Machine-learning estimates, not calculations

According to surrogate r²SCAN+rVV10, hexagonal beryllium oxide (10-10) on a trigonal calcium metaantimonate (10-12) substrate has an interface separation energy of 1 J/m².
At the surrogate r²SCAN+rVV10 level, hexagonal strontium(10-10) on a tetragonal Nb3B2(111) substrate shows an interface separation energy of 2.3 J/m².
According to surrogate r²SCAN+rVV10, cubic ZrRh3(111) on a hexagonal tantalum disulfide (0001) substrate has an interface separation energy of 2.7 J/m².
At the surrogate r²SCAN+rVV10 level, Fm-3m Ni(111) on Fm-3m ErSb(100) shows an interface separation energy of 2.5 J/m².
At the surrogate r²SCAN+rVV10 level, Pm-3m ThTe(110) on P63/mmc CuScO2(10-10) (remark: this method failed a lab check: work of separation) shows an interface separation energy of 1.4 J/m².
According to surrogate r²SCAN+rVV10, orthorhombic Nb3B4(001) on a hexagonal nickel nitride (10-11) substrate has an interface separation energy of 5.1 J/m².
At the surrogate r²SCAN+rVV10 level, cubic indium arsenide (100) on a cubic germanium telluride (110) substrate shows an interface separation energy of 0.6 J/m².
At the surrogate r²SCAN+rVV10 level, cubic platinum(111) on an orthorhombic AgCu2PS4(010) substrate (remark: this method failed a lab check: work of separation) shows an interface separation energy of 1.5 J/m².
According to surrogate r²SCAN+rVV10, P6/mmm TiB2(0001) on P63/mmc ScAl3C3(0001) (remark: this method failed a lab check: work of separation) has an interface separation energy of 2.2 J/m².
At the surrogate r²SCAN+rVV10 level, orthorhombic ditungsten carbide (010) on a hexagonal beryllium(10-10) substrate shows an interface separation energy of 4.2 J/m².
At the surrogate r²SCAN+rVV10 level, tetragonal Nb3Si2(100) on a cubic Co2MnSi(111) substrate shows an interface separation energy of 4.7 J/m².
According to surrogate r²SCAN+rVV10, tetragonal Ti5Te4(110) on a monoclinic cobalt monogermanide (100) substrate has an interface separation energy of 1.3 J/m².
According to surrogate r²SCAN+rVV10, orthorhombic yttrium scandate (001) on an orthorhombic calcium metaniobate (100) substrate has an interface separation energy of 1 J/m².
At the surrogate r²SCAN+rVV10 level, P63/mmc Hf2S(10-12) on Fm-3m CaF2(111) (remark: this method failed a lab check: work of separation) shows an interface separation energy of 0.9 J/m².
According to surrogate r²SCAN+rVV10, monoclinic Pt5Se4(001) on a cubic TiTc(100) substrate has an interface separation energy of 2.9 J/m².
According to surrogate r²SCAN+rVV10, Immm V3B4(001) on Pm-3m BaZrO3(100) (remark: this method failed a lab check: work of separation) has an interface separation energy of 3.9 J/m².
At the surrogate r²SCAN+rVV10 level, cubic ThRh3(100) on a rhombohedral RbDyO2(0001) substrate (remark: this method failed a lab check: work of separation) shows an interface separation energy of 0.5 J/m².
At the surrogate r²SCAN+rVV10 level, trigonal CaMg2Bi2(0001) on a cubic aluminum arsenide (111)A substrate shows an interface separation energy of 1 J/m².
According to surrogate r²SCAN+rVV10, tetragonal TaMoN(001) on a tetragonal thorium oxytelluride (001) substrate (remark: this method failed a lab check: work of separation) has an interface separation energy of 0.7 J/m².
At the surrogate r²SCAN+rVV10 level, P63/mmc Mg(0001) on I4/mmm Sr2TiO4(110) (remark: this method failed a lab check: work of separation) shows an interface separation energy of 0.8 J/m².
According to surrogate r²SCAN+rVV10, I-42d CuInSe2(110) on Pnma LaScO3(100) has an interface separation energy of 1.1 J/m².
At the surrogate r²SCAN+rVV10 level, cubic platinum(100) on a cubic radium(110) substrate shows an interface separation energy of 3.1 J/m².
According to surrogate r²SCAN+rVV10, orthorhombic zirconium monosilicide (001) on a monoclinic zirconia(11-1) substrate (remark: this method failed a lab check: work of separation) has an interface separation energy of 1.5 J/m².
According to surrogate r²SCAN+rVV10, hexagonal LaZn5(10-10) on a hexagonal molybdenum phosphide (10-11) substrate has an interface separation energy of 3.2 J/m².
At the surrogate r²SCAN+rVV10 level, tetragonal cobalt distannide (110) on a hexagonal niobium diboride (0001) substrate shows an interface separation energy of 3.7 J/m².
According to surrogate r²SCAN+rVV10, P63/mmc CuS(0001) on I4/mcm CoSn2(100) has an interface separation energy of 1.4 J/m².
At the surrogate r²SCAN+rVV10 level, P63mc MgTe(11-20) on F-43m CuCl(110) shows an interface separation energy of 0.4 J/m².
According to surrogate r²SCAN+rVV10, Pcca BiGaO3(100) on Pca21 ZrO2(100) has an interface separation energy of 2.1 J/m².
At the surrogate r²SCAN+rVV10 level, rhombohedral LaCuO3(11-20) on an orthorhombic Ru2Si(010) substrate shows an interface separation energy of 3.3 J/m².
At the surrogate r²SCAN+rVV10 level, hexagonal magnesium telluride (11-20) on an orthorhombic yttrium orthoaluminate (100) substrate shows an interface separation energy of 0.7 J/m².
According to surrogate r²SCAN+rVV10, cubic LaRh2(100) on a tetragonal iridium oxide (100) substrate has an interface separation energy of 4.4 J/m².
At the surrogate r²SCAN+rVV10 level, cubic MgAu(111) on a cubic sodium fluoride (100) substrate (remark: this method failed a lab check: work of separation) shows an interface separation energy of 0.5 J/m².